Calculated results with some random noise added

hexagonal GaN, As–Fe defect pair (As_N–Fe_Ga) by approximate hybrid DFT (HSE06) → (+2/+1) CTL above the VBM 0.2 eV
o-HfO2 [No. 29], N–Ta defect pair (N_O–Ta_Hf) by approximate hybrid DFT (HSE06) (remark: some electrons of N_O–Ta_Hf(-5) may be the host's own; N_O–Ta_Hf(-5) may not be converged; some electrons of N_O–Ta_Hf(-6) may be the host's own; N_O–Ta_Hf(-6) may not be converged) → (-5/-6) CTL above the VBM 5.82 eV
4H-SiC [No. 186], substitutional Mg on the Si site next to substitutional vanadium on the Si site by approximate hybrid DFT (HSE06) → (-1/-2) CTL below the CBM 0.54 eV
alpha-Al2O3 [No. 167], vacancy–H defect pair (V_O–H_i) by approximate hybrid DFT (HSE06) → pair binding energy for V_O^{+2} + H_i^{+1} → (V_O-H_i)^{+3} (positive if bound) -0.69 eV
wurtzite ZnO, In–In defect pair (In_Zn–In_Zn) by approximate hybrid DFT (HSE06) → pair binding energy for EF at midgap (positive if bound) -0.74 eV
low quartz (SiO2), Hf–S defect pair (Hf_Si–S_O) by approximate hybrid DFT (HSE06) → pair binding energy for Hf_Si^{0} + S_O^{+1} → (Hf_Si-S_O)^{+1} (positive if bound) 0.82 eV
fluorite-type CaF2 [No. 225], interstitial vanadium diffusion, 3+ charge state, unpaired electrons: 2 by approximate DFT (r2SCAN) (remark: r2SCAN's barrier changed by -0.44 eV from the smaller supercell to the larger, so it may not be converged in the cell's size) → 3D migration barrier 2.18 eV
WSe2 [P63/mmc], Ni migration by the interstitial mechanism, bulk 2H, charge 0 by approximate hybrid DFT (HSE06) → migration energy in the (0 0 1) plane 1.57 eV
HfSiO4 [I41/amd], Si on Hf's site next to Ti on Hf's site by approximate hybrid DFT (HSE06) → pair binding energy for neutral defects (positive if bound) 0.72 eV
baddeleyite (ZrO2), Ga–Nb defect pair (Ga_Zr–Nb_Zr) by approximate hybrid DFT (HSE06) → pair binding energy for Ga_Zr^{-1} + Nb_Zr^{0} → (Ga_Zr-Nb_Zr)^{-1} (positive if bound) 0.04 eV
β-Ga2O3, N–Zn defect pair (N_O–Zn_Ga) by approximate hybrid DFT (HSE06) (remark: N_O–Zn_Ga(+6) is lower with its parts further apart; N_O–Zn_Ga(+6) may not be converged; the host may rearrange around N_O–Zn_Ga(+4)) → (+6/+4) CTL above the VBM 0.24 eV
bixbyite In2O3 [Ia-3], Si on In's site next to Zn on In's site by approximate hybrid DFT (HSE06) (remark: the host may rearrange around Si_In–Zn_In(+2)) → (+2/+1) CTL below the CBM 2.61 eV
β-Si3N4, C–Hf defect pair (C_Si–Hf_Si) by approximate hybrid DFT (HSE06) → (+1/0) CTL above the VBM 0.71 eV
wurtzite AlN, Li–Li defect pair (Li_Al–Li_Al) by approximate hybrid DFT (HSE06) (remark: Li_Al–Li_Al(-4) may not be converged; Li_Al–Li_Al can rearrange into a lower defect) → pair binding energy for Li_Al^{-2} + Li_Al^{-2} → (Li_Al-Li_Al)^{-4} (positive if bound) -2.7 eV
HfZrO4 [No. 7], Sc–H defect pair (Sc_Hf–H_i), ordered arrangement of the alloy atoms by approximate hybrid DFT (HSE06) → pair binding energy for Sc_Hf^{-1} + H_i^{-1} → (Sc_Hf-H_i)^{-2} (positive if bound) -0.19 eV
zinc-blende ZnTe, vacancy–H defect pair (V_Te–H_i) by approximate hybrid DFT (HSE06) (remark: v_Te–H_i can rearrange into a lower defect; v_Te can rearrange into a lower defect) → pair binding energy for V_Te^{0} + H_i^{+1} → (V_Te-H_i)^{+1} (positive if bound) 1.88 eV
orthorhombic YF3 [No. 62], O_i migration, 2- charge state by approximate hybrid DFT (HSE06) → migration energy in the (1 0 0) plane 0.88 eV
zinc-blende BAs [No. 216], Cr_i migration, 1+ charge state, unpaired electrons: 5 by approximate DFT (r2SCAN) → 3D migration barrier 1.8 eV
GaP [F-43m], N migration by the vacancy mechanism, zinc-blende, on P's site, paired with a vacancy of P, charge -1 by approximate DFT (r2SCAN) → 3D migration barrier 2.51 eV
hexagonal BN, H–H defect pair (H_i–H_i) by approximate hybrid DFT (HSE06) (remark: H_i–H_i(+2) is lower with its parts further apart) → pair binding energy for H_i^{+1} + H_i^{+1} → (H_i-H_i)^{+2} (positive if bound) -1.21 eV
cubic Sc2O3 [Ia-3], Si on Sc's site next to Si on Sc's site by approximate hybrid DFT (HSE06) (remark: the host may rearrange around Si_Sc–Si_Sc(+4)) → pair binding energy for Si_Sc^{+1} + Si_Sc^{+1} + 2 h⁺ → (Si_Sc-Si_Sc)^{+4} (positive if bound) 0.94 eV
zinc-blende SiGe [No. 216], B–O defect pair (B_Si–O_i), ordered arrangement of the alloy atoms by approximate hybrid DFT (HSE06) (remark: B_Si(-1) can rearrange into a lower defect) → pair binding energy for EF at the VBM (positive if bound) 0.06 eV
cubic diamond (C), S–Si defect pair (S_C–Si_C) by approximate hybrid DFT (HSE06) → pair binding energy for EF at the VBM (positive if bound) -0.47 eV
zinc-blende GaSb, vacancy–vacancy defect pair (V_Ga–V_Sb) by approximate hybrid DFT (HSE06) (remark: v_Sb can rearrange into a lower defect) → pair binding energy for neutral defects (positive if bound) 2.13 eV